Estimates for ideal, clean interfaces

| Crystal | Functional | Remark | Work of separation [J/m²] |
|---|---|---|---|
| film of Cu(100) on Ag3PSe4(010) | ML-r²SCAN+rVV10 | this method failed a lab check: work of separation | 1.44 |
| film of β-MoTe2(001) on ZrGe(001) | ML-r²SCAN+rVV10 | - | 0.84 |